Estimated by a model fitted to DFT

* P63/mmc Ti(10-11) on P42/mnm V8N(110): estimated r2SCAN+rVV10 work of separation per unit area 4.57 J/m2